* Ca8Sn8SbAs8P7 (No. 2), (110) surface: ML-r2SCAN meta-GGA valence band maximum below the vacuum level 4.33 eV
* CaV2O4 (P21/m), (112) surface: ML-r2SCAN meta-GGA valence band maximum below the vacuum level 3.09 eV
* Zn3TeO2 (No. 9), (010) surface: ML-r2SCAN meta-GGA valence band maximum below the vacuum level 5.59 eV
* CdBeS2 (No. 33), (100) surface: ML-r2SCAN meta-GGA valence band maximum below the vacuum level 6.50 eV
* C17H16N2O5 (No. 9), (110) surface: ML-r2SCAN+rVV10 valence band maximum below the vacuum level 5.46 eV
* Bi4GeSe7 (P-3m1), (01-13) surface: ML-r2SCAN meta-GGA valence band maximum below the vacuum level 5.26 eV
* Be2PO3N (No. 11), (001) surface: ML-r2SCAN meta-GGA valence band maximum below the vacuum level 7.12 eV
* Ba5Sb2Se2 (No. 46), (100) surface: ML-r2SCAN+rVV10 valence band maximum below the vacuum level 3.21 eV
* AgZn2AlSe4 (I-42m), (110) surface: ML-r2SCAN meta-GGA valence band maximum below the vacuum level 6.01 eV
* TlCu3S2 (No. 164), (0001) surface: ML-r2SCAN meta-GGA valence band maximum below the vacuum level 4.40 eV
* Ca4(O2)F6 (No. 12), (001) surface: ML-r2SCAN+rVV10 valence band maximum below the vacuum level 5.74 eV
* Ca5Pr4SnTe12 (I-42m), (001) surface: ML-r2SCAN meta-GGA (remark: 4f levels left out) valence band maximum below the vacuum level 4.96 eV